These calculated values have been blurred a little, so none is exact

According to approximate hybrid DFT (HSE06), Mg on Si's site next to vanadium (V, which isn't a vacancy) on Si's site in 4H-SiC (P63mc) has a binding energy Eb (> 0 is attractive) for (Mg_Si–vanadium_Si)^-1 from Mg_Si^-1 + vanadium_Si^0 of 0.99 eV.

At the approximate hybrid DFT (HSE06) level, the vacancy-hydrogen pair (V_Y–H_i) in bixbyite yttrium oxide shows a binding energy Eb (> 0 is attractive) for neutral defects of 4.85 eV.

According to approximate hybrid DFT (HSE06), the aluminum-boron pair (AlC–BC) in diamond (carbon) has a binding energy Eb (> 0 is attractive) for (Al_C–B_C)^-2 from Al_C^-1 + B_C^-1 of -3.04 eV.

According to approximate hybrid DFT (HSE06), the magnesium-vacancy pair (MgB–VB) in h-boron nitride (remark: Mg_B–v_B(-1) has rearranged away from the named sites; Mg_B–v_B can rearrange into a lower defect; v_B can rearrange into a lower defect) has a binding energy Eb (> 0 is attractive) for (Mg_B–V_B)^-1 from Mg_B^0 + V_B^-1 of 2.88 eV.

At the approximate hybrid DFT (HSE06) level, the bismuth-chlorine pair (Bi_Si–Cl_i) in diamond cubic silicon (remark: Bi_Si–Cl_i(+2) is lower with its parts further apart) shows a binding energy Eb (> 0 is attractive) for (Bi_Si–Cl_i)^+2 from Bi_Si^+1 + Cl_i^+1 of -0.73 eV.

According to approximate hybrid DFT (HSE06), the fluorine-vacancy pair (FO–VTi) in anatase titanium dioxide (I4_1/amd, #141) has a binding energy Eb (> 0 is attractive) for (F_O–V_Ti)^-3 from F_O^+1 + V_Ti^-4 of 0.96 eV.

According to approximate hybrid DFT (HSE06), the hydrogen-hydrogen pair (H_i–H_i) in zincblende gallium arsenide (F-43m, #216) has a binding energy Eb (> 0 is attractive) for neutral defects of 2.78 eV.

According to approximate hybrid DFT (HSE06), the indium-vacancy pair (InSn–VO) in cassiterite (tin dioxide) has a binding energy Eb (> 0 is attractive) for neutral defects of 2.71 eV.

At the approximate hybrid DFT (HSE06) level, the aluminum-aluminum pair (AlZn–AlZn) in zincblende zinc telluride shows a binding energy Eb (> 0 is attractive) for neutral defects of 0.18 eV.

According to approximate hybrid DFT (HSE06), Ge on Si's site next to interstitial O in beta-Si3N4 (P63/m) has a binding energy Eb (> 0 is attractive) for neutral defects of 0.04 eV.

At the approximate hybrid DFT (HSE06) level, C on O's site next to W on In's site in bixbyite In2O3 (Ia-3) (remark: a level of C_O–W_In may be missing) shows a binding energy Eb (> 0 is attractive) for Fermi energy at the conduction band edge of 2.45 eV.

At the approximate hybrid DFT (HSE06) level, a vacancy of Al next to interstitial H in rhombohedral LaAlO3 (R-3c) (remark: the host may rearrange around v_Al–H_i(0)) shows a binding energy Eb (> 0 is attractive) for neutral defects of 6.29 eV.

At the approximate hybrid DFT (HSE06) level, La on Sr's site next to a vacancy of Sr in tetragonal SrTiO3 (I4/mcm) (remark: sensitive to the host's soft mode; the perfect host can distort, which the reference lacks; La_Sr–v_Sr(+1) has rearranged away from the named sites; the host may rearrange around La_Sr–v_Sr(+1); the host may rearrange around v_Sr(0)) shows a binding energy Eb (> 0 is attractive) for (La_Sr–V_Sr)^+1 from La_Sr^+1 + V_Sr^0 of -0.19 eV.

At the approximate hybrid DFT (HSE06) level, the lithium-manganese pair (LiGa–MnGa) in wurtzite gallium nitride shows a binding energy Eb (> 0 is attractive) for (Li_Ga–Mn_Ga)^-1 from Li_Ga^-1 + Mn_Ga^0 of 0.97 eV.

According to approximate hybrid DFT (HSE06), the vacancy-hydrogen pair (V_O–H_i) in alpha-quartz silica (P3_221, #154) has a binding energy Eb (> 0 is attractive) for (V_O–H_i)^-1 from V_O^0 + H_i^-1 of 0.85 eV.

According to approximate hybrid DFT (HSE06), the gallium-scandium pair (GaHf–ScHf) in HZO (Pc, #7) (an ordered alloy) (remark: the host may rearrange around Ga_Hf–Sc_Hf(+1); a lower state of Ga_Hf–Sc_Hf(+1) may be missing; the host may rearrange around Ga_Hf(+1)) has a binding energy Eb (> 0 is attractive) for (Ga_Hf–Sc_Hf)^+1 from Ga_Hf^+1 + Sc_Hf^0 of 1.38 eV.